A fitted model's guesses for known or invented materials (not calculations):

amorphous Ca50Ge20Sn19Zn11 oxide by ML-r²SCAN+rVV10 (remark: a learned potential made the glass) => density 4.4 g/cm^3
glassy Al0.5Si0.35Sr0.15O1.6 by an ML model of a learned potential => density 2.9 g/cm^3
KBaAs (F-43m) by ML-r²SCAN+rVV10 => ΔEf -1.0 eV per atom
Sr16BeCd3Au8O32 (Cm, no. 8), Be_Sr, in the growth regime where the defect forms most readily by ML-r²SCAN with HSE06 band edges (remark: further charges may be stable) => midgap formation energy 2.2 eV
BaP2O6 (Pmma) by ML-r2SCAN meta-GGA => ε_inf 2.6
glassy Nb0.89La0.11O2.39 by ML-r²SCAN with HSE06's shift (remark: a learned potential made the glass; this method failed a lab check) => estimated Tauc-plot optical bandgap 4.2 eV
interface of In0.25Ga0.75As0.25Sb0.75 with Al0.625Ga0.375As0.1875Sb0.8125, coherently strained to (001)-oriented Al0.625Ga0.375As0.1875Sb0.8125 by ML-HSE06 + SOC (remark: this method failed a lab check) => valence band step from Al0.625Ga0.375As0.1875Sb0.8125 to In0.25Ga0.75As0.25Sb0.75 0.3 eV
InAl2Sb3 (Cc, no. 9) by ML-r2SCAN meta-GGA => incompressibility 52 GPa